Estimates from a network trained on simulations for possibly hypothetical materials (not simulated directly)

compound, symmetry, system, method, remark, transition level above valence band (0/-1) [eV]
Be₂Ge₂As₃P, C2, Nd substitutional on Ge, ML-hybrid DFT (HSE06), further charges may be stable; 4f levels left out, 0.10
MgSiAsP, Cc, point defect Li_Mg, ML-r²SCAN with HSE06 band edges, further charges may be stable, 0.17